# Learned estimates of DFT results for known or invented materials (not simulated directly)

We ran ML-HSE on amorphous La39Al34Si27 oxynitride with 21% N (remark: a learned potential made the glass) and found that its predicted band gap including tail states is 4.2 eV.

When amorphous Sb11S73Ge16 is calculated with ML-r2SCAN+D3 (remark: a learned potential made the glass), the predicted band gap (tail states excluded) is 2.0 eV.

We ran ML-HSE on amorphous Ga18As5Se58Te19 (remark: a learned potential made the glass) and found that its predicted band gap (tail states excluded) is 1.6 eV.

We ran ML-r2SCAN+D3 on Mg11Ge27Sb21Te41 glass (at.%) (remark: a learned potential made the glass) and found that its predicted band gap (tail states excluded) is 1.1 eV.

When amorphous Ge71Ti16Y13 oxide is calculated with ML-HSE (remark: a learned potential made the glass), the predicted band gap including tail states is 4.7 eV.

When amorphous As48Mg36Sr16 oxide is calculated with ML-r²SCAN (remark: a learned potential made the glass), the predicted band gap including tail states is 3.6 eV.

When (Y2O3)0.258(SiO2)0.465(MgO)0.214(TiO2)0.063 glass is calculated with ML-r²SCAN (remark: a learned potential made the glass), the predicted band gap including tail states is 3.7 eV.

We ran ML-r²SCAN on a-Al0.51Sr0.25Si0.24O1.495 (remark: a learned potential made the glass) and found that its predicted band gap including tail states is 4.2 eV.

When Ge17Sb13Te51S19 glass (at.%) is calculated with ML-r2SCAN+D3 (remark: a learned potential made the glass), the predicted band gap (tail states excluded) is 1.1 eV.

We ran ML-HSE on amorphous Si47Al47La6 oxide (remark: a learned potential made the glass) and found that its predicted band gap including tail states is 5.6 eV.

We ran ML-r²SCAN on (SiO2)0.837(Al2O3)0.105(Y2O3)0.058 glass (remark: a learned potential made the glass) and found that its predicted band gap including tail states is 4.8 eV.

When Si0.54Al0.46O0.96N0.54 glass is calculated with ML-HSE (remark: a learned potential made the glass), the predicted band gap including tail states is 4.4 eV.

We ran ML-r²SCAN on amorphous Ga60Mg40 oxide (remark: a learned potential made the glass) and found that its predicted band gap including tail states is 3.2 eV.

When amorphous As26Ge8Sb16Se50 is calculated with ML-r2SCAN+D3 (remark: a learned potential made the glass), the predicted band gap (tail states excluded) is 1.6 eV.

When amorphous Al45Si38Y12La5 oxynitride with 6% N is calculated with ML-r²SCAN (remark: a learned potential made the glass), the predicted band gap including tail states is 3.9 eV.

We ran ML-r²SCAN on Si0.43Al0.39Y0.18O0.93N0.52 glass (remark: a learned potential made the glass) and found that its predicted band gap including tail states is 3.4 eV.